1. Cd2HoTaO6 (space group No. 14): ML-HSE06 refractive index 2.1
2. C6H8FeKN3O10 (space group P2/c): ML-HSE06 refractive index 1.7